Crystal  Space group  Theory  Result
CaVZn2  P4/mmm, #123  ML-r²SCAN  absorption cross section per particle volume (C_abs/V) for a small sphere immersed in water, 700 to 1350 nm 5.2 μm²/μm³
Cu16Zr7SnIr8O48  P-1, #2  ML-r2SCAN+U  largest atom-resolved magnetic moment 0.6 μB
CaPt3Al2  P6/mmm  ML-r²SCAN  interband contribution to ε2 at 3 eV 5.8
Rb2NbSBr5  I4mm, #107  ML-r2SCAN+rVV10 shifted to the HSE06 gap  589 nm refractive index 2.3